Values estimated by a neural network for real and hypothetical materials.

tetragonal Si$_{2}$Sn$_{3}$B$_{6}$Mo$_{7}$O$_{30}$ [P4/n] by ML-HSE06 -> predicted band-gap energy 2.33 eV